Rough figures, taken from calculations and perturbed at random.

Note that the approximate r²SCAN metastable charge-state transition level (−/2−) referenced to the VBM for the (C_O–Ca_Ga) defect complex in β-gallium sesquioxide is about 2.78 eV.
The predicted metastable charge-state transition level (0/−) referenced to the VBM for the (N_C–O_i) defect complex in 4H-carborundum, using approximate r²SCAN, is 1.06 eV.
In the case of the (F_O–V_O) defect complex in hafnium zirconate (No. 7, alloy with ordered site occupancy), the metastable charge-state transition level (−/2−) referenced to the VBM from approximate PBE0 is 5.8 eV.
Method: approximate HSE; property: metastable charge-state transition level (3+/2+) referenced to the VBM; structure: C on O's site next to Ta on Hf's site in HfZrO4 (Pc, an ordered alloy); value: about 3.45 eV.
Within approximate r²SCAN, the metastable charge-state transition level (3+/2+) referenced to the VBM for the (Cl_Te–V_Te) defect complex in zinc telluride comes to 0.7 eV.
Q: What is the approximate HSE metastable charge-state transition level (+/0) referenced to the VBM for F on O's site next to interstitial H in monoclinic ZrO2 (P21/c)? A: about 2.63 eV.
For reference, the approximate HSE metastable charge-state transition level (2+/+) referenced to the VBM for the (Cl_O–Ge_Ga) defect complex in β-gallium sesquioxide is 4.05 eV.
In approximate HSE, the metastable charge-state transition level (4+/3+) referenced to the VBM associated with Cl on O's site next to Nb on Zr's site in monoclinic ZrO2 (P21/c) is about 1.0 eV.
With the approximate HSE functional, the metastable charge-state transition level (+/0) referenced to the VBM for O on P's site next to S on P's site in zinc-blende GaP (F-43m) (remark: the host may rearrange around O_P–S_P(0)) works out to 0.63 eV.
When the (Si_Hf–Sr_Hf) defect complex in hafnium zirconate (No. 7, alloy with ordered site occupancy) (remark: the host may rearrange around Si_Hf–Sr_Hf(0)) is treated with approximate HSE, the metastable charge-state transition level (0/−) referenced to the VBM is 2.06 eV.
